This document contains no calculations or measurements, only machine-learned estimates of what each named method would give. Some random noise has been added.

Within the estimated r2SCAN approximation, the segregation energy per atom (most stable interface position minus a position inside the semiconductor) for the S-on-Si substitution at the junction of BaGe and Si(111) (remark: an idealized interface) takes the value -3.6 eV.
What does estimated r2SCAN give for the minimum segregation energy (interface minus semiconductor interior, at the most favourable site) of the VCoSi/Si(111) heterointerface hosting Ge at a site normally held by Si (remark: an idealized interface)? about -0.1 eV.
Estimated r2SCAN segregation energy (final minus initial energy as the dopant leaves the semiconductor interior for the best interface site) for the Cr_i defect at the SiGe(110) face beneath a layer of ZrGe (remark: an idealized interface): -2.0 eV.
What does estimated r2SCAN give for the dopant segregation energy of interstitial Li at the interface that Si(001) forms with Nb3Ge (remark: an idealized interface)? -1.1 eV.
For a single B atom replacing Si where Ta meets SiGe(110) (remark: an idealized interface), the segregation energy (final minus initial energy as the dopant leaves the semiconductor interior for the best interface site) at the estimated r2SCAN level of theory is about -1.1 eV.
